Estimated by a model fitted to DFT

Calculations on fcc Pd(100) on antifluorite Rh2P(111) with surrogate r2SCAN+rVV10 yield a work of separation of 3.1 J/m². With surrogate r2SCAN+rVV10, we obtain for B27-TiB(210) on hexagonal TaB2(10-11) a work of separation of 3.7 J/m². Calculations on γ′-Cu3Al(001) on hexagonal Li3P(10-10) with surrogate r2SCAN+rVV10 (remark: this method failed a lab check: work of separation) yield a work of separation of 1.3 J/m². With surrogate r2SCAN+rVV10, we obtain for tetragonal Hf2Si(001) on cubic PtSn2(110) a work of separation of 3 J/m². Calculations on I4/mcm CuAl2(101) on Pnnm InS(100) with surrogate r2SCAN+rVV10 (remark: this method failed a lab check: work of separation) yield a work of separation of 1 J/m². With surrogate r2SCAN+rVV10, we obtain for hexagonal MoN(10-11) on CrB-type NiB(110) a work of separation of 3.7 J/m². With surrogate r2SCAN+rVV10, we obtain for fcc Pt(111) on rock-salt TbAs(100) a work of separation of 2.9 J/m². Calculations on CrB-type TaB(001) on cubic ScSb(100) with surrogate r2SCAN+rVV10 yield a work of separation of 2.5 J/m². With surrogate r2SCAN+rVV10, we obtain for hexagonal Cd(0001) on rhombohedral CdCl2(0001) (remark: this method failed a lab check: work of separation) a work of separation of 0.3 J/m². With surrogate r2SCAN+rVV10, we obtain for P-3m1 PtSe2(0001) on P213 RhSi(110) a work of separation of 0.8 J/m². Calculations on fcc Pt(110) on orthorhombic Mo2C(101) with surrogate r2SCAN+rVV10 yield a work of separation of 5.1 J/m². With surrogate r2SCAN+rVV10, we obtain for hexagonal Zr5Ge3(10-10) on orthorhombic Ta5B6(010) a work of separation of 4.6 J/m². With surrogate r2SCAN+rVV10, we obtain for monoclinic Nb6C5(110) on rhombohedral Sr2NI(0001) (remark: this method failed a lab check: work of separation) a work of separation of 0.6 J/m². With surrogate r2SCAN+rVV10, we obtain for cubic V3Sb(110) on fcc Pt(100) a work of separation of 6.6 J/m². With surrogate r2SCAN+rVV10, we obtain for L12 ThRh3(110) on hexagonal Re(0001) a work of separation of 4.7 J/m². With surrogate r2SCAN+rVV10, we obtain for I41/amd ThCl4(100) on Pnma K2SO4(001) a work of separation of 0.2 J/m². With surrogate r2SCAN+rVV10, we obtain for orthorhombic BiTi8O7(010) on tetragonal TiAl3(112) a work of separation of 1.9 J/m². Calculations on Pm-3m ScPt3(110) on Cmcm ScGe2(021) with surrogate r2SCAN+rVV10 yield a work of separation of 3.8 J/m². With surrogate r2SCAN+rVV10, we obtain for orthorhombic ScSi(010) on CsCl-type ThTe(110) a work of separation of 1.9 J/m². Calculations on rock-salt KH(100) on trigonal CaCd2Sb2(0001) with surrogate r2SCAN+rVV10 yield a work of separation of 0.7 J/m². With surrogate r2SCAN+rVV10, we obtain for P42/nmc ZrO2(100) on Fm-3m PbSe(110) a work of separation of 0.7 J/m². With surrogate r2SCAN+rVV10, we obtain for cubic LaRh2(110) on fcc Pd(110) a work of separation of 4.3 J/m². With surrogate r2SCAN+rVV10, we obtain for I4/mmm TiAl3(112) on Cmcm Ca3VN3(100) (remark: this method failed a lab check: work of separation) a work of separation of 1.2 J/m². With surrogate r2SCAN+rVV10, we obtain for Pnnm CaBr2(010) on Fm-3m SnF3(100) a work of separation of 0.4 J/m².